Rough figures, taken from calculations and perturbed at random.

For diffusion of the As_P-V_P complex in zincblende InP (#216, -1 charge state), we find the approximate HSE06 top of the highest hop in which the guest moves to be about 2.04 eV.
Our approximate HSE06 estimate of the top of the highest hop in which the guest moves for C migration by the vacancy mechanism in In2O3 (Ia-3, bixbyite, on O's site, paired with a vacancy of O, charge 0) (remark: r2SCAN's barrier changed by -0.36 eV from the smaller supercell to the larger, so it may not be converged in the cell's size) is 1.26 eV.
Approximate r2SCAN top of the highest hop in which the guest moves for diffusion of the Sb_Si-V_Si complex in 3C-SiC (#216, neutral, unpaired electrons: 1): about 3.64 eV.
With exchange and correlation described by approximate r2SCAN, the top of the highest hop in which the guest moves for diffusion of the Hf_Y-V_Y complex in bixbyite Y2O3 (#206, -2 charge state) is 3.5 eV.
If approximate HSE06 is used for diffusion of the C_O-V_O complex in corundum Al2O3 (#167, neutral), the resulting top of the highest hop in which the guest moves is about 2.9 eV.
For the top of the highest hop in which the guest moves of Mo migration by the vacancy mechanism in TiN (Fm-3m, rock-salt, on Ti's site, paired with a vacancy of Ti) (remark: The test that the top is a first-order saddle didn't settle), approximate r2SCAN yields about 3.86 eV.
In the case of diffusion of the Sc_Ga-V_Ga complex in zincblende GaSb (#216, -3 charge state), the top of the highest hop in which the guest moves from approximate HSE06 is about 0.8 eV.
The top of the highest hop in which the guest moves that approximate HSE06 assigns to diffusion of the Ga_Be-V_Be complex in wurtzite BeO (#186, -1 charge state) is about 0.73 eV.
